Surrogate-model predictions for materials that may not exist (not calculations):

crystal & space group & system & method & remark & result \\
\hline
Pa-3 PtAs2(110) on Fm-3m Ba2MgWO6(110) & - & - & ML-r2SCAN+rVV10 & this method failed a lab check & work of separation 0.85 J/m² \\
amorphous Si26As5Sb4Se65 & - & - & ML-r²SCAN & a learned potential made the glass & static dielectric constant 7.02 \\
Ga11CuTi4 & #139 & neutral Ti vacancy, at the Ti-rich extreme & ML-r²SCAN & - & defect formation energy 1.70 eV \\
amorphous (TiO2)0.72(HfO2)0.204(Y2O3)0.075 & - & - & ML-r2SCAN+rVV10 & a learned potential made the glass & Young's modulus 129 GPa \\
Bi(0001)/NaCl(001) interface & - & - & ML-r2SCAN+rVV10 with HSE06 band edges & - & electron barrier 3.16 eV \\
In3AsO7 & P21/m & (12-1) surface & ML-r²SCAN & - & ionization potential 7.05 eV \\
VAlO4 & #141 & aluminum–vanadium anti-site defect pair, charge: 0 & ML-r²SCAN & - & energy to exchange two nearby atoms 2.69 eV \\
ZrAg/In2AsP(001) & - & - & ML-r2SCAN with HSE06 band edges & this method failed a lab check & electron barrier -0.17 eV \\
Y2ZnNiSe5 & Pm & Zn and Ni on each other's sites, charge: 0 & ML-r2SCAN+rVV10 & - & energy to exchange two nearby atoms 0.08 eV \\
Ca2Sb2O7 & #227 & - & ML-r²SCAN & - & static permittivity 11.8 \\
amorphous Si0.58Ti0.23Al0.19O1.096N0.54 & - & - & ML-HSE06 & a learned potential made the glass & estimated gap with tail states 3.09 eV \\
film of ScAs(100) [Fm-3m] on SiO2(001) [I-42d] & - & - & ML-r2SCAN+rVV10 with HSE06 band edges & this method failed a lab check & electron barrier 3.25 eV \\
amorphous (SiO2)0.93(HfO2)0.07 & - & - & ML-r2SCAN+rVV10 & a learned potential made the glass & Young's modulus 69 GPa \\
amorphous Co65Nb10Fe4B21 & - & - & ML-r²SCAN & a learned potential made the glass & formation energy -0.02 eV/atom \\
Ca2NiSb3Ir2Pt2 & #65 & - & ML-r²SCAN & - & estimated band gap 0.00 eV \\
bilayer IAsSe & - & - & ML-r2SCAN+rVV10 & this method failed a lab check & work of separation 0.267 J/m² \\